Neural-network predictions for possibly hypothetical materials (not first-principles results):

MgZrRhZn in F-43m was studied in ML-r2SCAN, where its plasma energy equals 4.6 eV.

strontium lanthanum iron oxide (SrLa<sub>3</sub>Fe<sub>4</sub>O<sub>12</sub>) in Pm, #6 was studied in ML-r²SCAN+U, where its plasma energy equals 1.9 eV.

Zr<sub>3</sub>Zn<sub>3</sub>NiAgPd in P-3m1, #164 was studied in ML-r2SCAN, where its plasma energy equals 3.0 eV.

Ti2Pt3Cu2 in C2/m was studied in ML-r2SCAN, where its plasma energy equals 3.1 eV.

S<sub>2</sub>GeNbO<sub>6</sub> in Amm2, #38 was studied in ML-r²SCAN+rVV10, from the Fermi surface, where its average plasma frequency equals 1.9 eV.

Within ML-r2SCAN, SrPu4Se8 in R-3m is found to have a plasma energy of 0.6 eV.

Within ML-r2SCAN, hafnium silver silicide (Hf<sub>6</sub>Ag<sub>2</sub>Si) in P-62m, #189 is found to have a plasma energy of 3.0 eV.

NiAl3Sb4 in I-42m was studied in ML-r²SCAN+rVV10, where its plasma energy equals 3.0 eV.

Within ML-r2SCAN, the Ba-Y-Zn-Ga compound Ba<sub>12</sub>Y<sub>2</sub>Zn<sub>9</sub>Ga<sub>7</sub> in P2<sub>1</sub>/c, #14 is found to have a plasma energy of 1.3 eV.

Within ML-r2SCAN, Ca<sub>6</sub>In<sub>3</sub>Pt<sub>3</sub>RhAu<sub>8</sub> in P-62m, #189 is found to have a plasma energy of 3.8 eV.

La<sub>8</sub>Zn<sub>7</sub>C<sub>8</sub>Bi in Cm, #8 was studied in ML-r²SCAN, from the Fermi surface, where its average plasma frequency equals 2.2 eV.

Within ML-r2SCAN, scandium oxide (Sc<sub>5</sub>O<sub>7</sub>) in C2/m, #12 is found to have an unscreened plasma frequency ω<sub>p</sub> from the r²SCAN functional of 2.3 eV.

Within ML-r2SCAN, Si<sub>6</sub>Ni<sub>6</sub>HgSb in P3, #143 is found to have a plasma energy of 3.9 eV.

Al2W5 in R-3m was studied in ML-r²SCAN, from the Fermi surface, where its average plasma frequency equals 4.1 eV.

Within ML-r2SCAN, Ba<sub>4</sub>Zr<sub>8</sub>Zn<sub>6</sub>Si<sub>2</sub>C<sub>7</sub> in Pm, #6 is found to have a plasma energy of 2.3 eV.

Within ML-r2SCAN, the Ba-Ag-Zn-Al compound Ba<sub>3</sub>Ag<sub>4</sub>Zn<sub>2</sub>Al<sub>2</sub> in P-3m1, #164 is found to have a plasma energy of 3.7 eV.

zirconium copper germanide (Zr<sub>4</sub>CuGe) in P4/mcc, #124 was studied in ML-r2SCAN, where its plasma energy equals 2.9 eV.

Within ML-r2SCAN, Y<sub>3</sub>Mg<sub>2</sub>Ti<sub>2</sub>AgPd<sub>4</sub> in P2<sub>1</sub>/m, #11 is found to have a plasma energy of 2.4 eV.

Zn<sub>5</sub>Si<sub>4</sub>Ag<sub>3</sub>Mo<sub>2</sub>Au<sub>6</sub> in P2/m, #10 was studied in ML-r2SCAN, where its plasma energy equals 3.9 eV.

the Ba-Ni-Ga compound BaNi<sub>2</sub>Ga<sub>2</sub> in P-3m1, #164 was studied in ML-r2SCAN, where its plasma energy equals 4.2 eV.

Sc3PdSn3 in I4/m was studied in ML-r2SCAN, where its plasma energy equals 2.5 eV.

the Pt-Pb compound Pt<sub>4</sub>Pb in P4/m, #83 was studied in ML-r2SCAN, where its plasma energy equals 3.0 eV.

Within ML-r2SCAN, V3Ir2Mg3 in P-62m is found to have a plasma energy of 2.6 eV.

Within ML-r2SCAN, PrBe11 in R-3m is found to have a plasma energy of 4.0 eV.